Learned estimates of DFT results (not first-principles results):

We ran ML-r2SCAN with HSE06 band edges on a Li_{Mg} center in Mg3Al14O24 (No. 8) (remark: further charges may be stable) and found that its transition level above valence band (0/-1) is 1.64 eV.
When CsLa2AgSe4 (No. 160) is calculated with ML-r2SCAN+rVV10, the shear modulus is 17.7 GPa.
When Ge/Si0.8125Ge0.0625Sn0.125, (001) orientation, at the in-plane lattice constant of Si0.5Ge0.5 is calculated with ML-HSE06+SOC (remark: this method failed a lab check), the hole barrier from the first layer into the second is 0.50 eV.
When the (210) face of LiB (No. 62) is calculated with ML-DFT (r2SCAN), the adsorption energy of OH by r2SCAN is -1.81 eV.
We ran ML-hybrid DFT (HSE06) on YAg3S3 (No. 148) and found that its electronic permittivity is 6.56.
We ran ML-r2SCAN with hybrid band edges on a-Ge0.7Al0.3Er1.23 deposited on GaN (remark: a learned potential made the glass; this method failed a lab check; 4f levels left out) and found that its electron barrier is 0.71 eV.
When Hf2O2Si (No. 139) is calculated with ML-DFT (r2SCAN), the energy of formation is -2.24 eV per atom.
When the (021) surface of Nb2Fe2GeAl (Fmm2) is calculated with ML-DFT (r2SCAN), the surface energy is 2.29 J/m².